Estimates, from a fitted model

# ML-estimated a-axis lattice constant [nm]; ML-estimated CTE [10⁻⁶/K]; ML-estimated T_m [K]; ML-estimated bulk modulus [GPa]; ML-estimated shear modulus [GPa]
Na3PrBi2 (No. 164) 0.5195 24.0 1100 32 20
ScEuSeF (No. 129) 0.3964 16.6 1700 62 35
Ga0.75Cu8.996Sn2.964Pd0.29 (P63/m) 0.747 18.4 990 110 41
Lu12Fe4Pb (No. 139) 1.004 11.7 1300 64 32
YbRhSn0.95Al0.05 (No. 189) 0.805 13.3 1600 110 39
Ba2Sm0.3Mn0.7MoO6 (No. 225) 0.773 9.6 1900 130 64
Tm3GaNiS7 (No. 173) 0.938 10.7 1600 76 37
Mn0.8Ba0.2ZnTe2 (No. 216) 0.921 10.2 1200 39 18
ReAg2I6 (No. 148) 0.851 24.1 730 19 7.9
LaAg0.71Au0.29Sb2 (P4/nmm) 0.4433 15.3 1400 72 33
ZrF (R-3m) 0.3696 11.5 1600 90 46
MoPbSe2 (No. 187) 0.3967 13.2 1300 60 24
Cd3AlAs3 (No. 123) 0.652 10.7 1100 56 25
Sm3Mn2 (R-3) 1.083 15.9 1000 42 17
Ba1.6Ca0.4YRuO6 (No. 225) 0.828 8.8 2100 140 75
Rb3Sb0.98As0.02 (No. 194) 0.650 38.1 960 12 5.1
Na3EuMn3P3O15 (No. 176) 0.976 11.0 1400 90 43
Zn0.1Hg0.9S (No. 186) 0.4916 5.6 1100 58 16
CrGeS3 (R-3) 0.6268 11.3 1200 41 25
LiTaZnO4 (No. 91) 0.6151 11.7 1600 120 60
Zn4Cd7As6 (No. 229) 0.719 17.1 910 59 23
YFe1.85Ni0.15Si2 (No. 139) 0.3864 11.1 1800 130 69
LuCo2Ga2 (No. 139) 0.3957 12.1 1500 120 54
Ba3Ta2Zn0.73Cd0.27O9 (No. 164) 0.5786 9.8 2000 140 68
Zr5LiSb3 (No. 193) 0.895 10.9 2100 100 60
Ag3Nd14Ru6O36 (No. 167) 0.851 9.3 1800 140 57
BaNi1.94Co0.06As2 (No. 139) 0.4125 15.7 1400 65 30
Mn3Si0.4P0.6 (No. 82) 0.751 17.2 1400 120 77
LiCuNP2O11 (P61) 0.844 16.8 680 28 17
CeCoAsO (No. 129) 0.3970 13.0 1900 100 51
RuNiB6 (Im-3) 0.4222 7.4 1800 250 150
Bi2FeIr5B2 (No. 127) 0.805 8.8 1400 200 63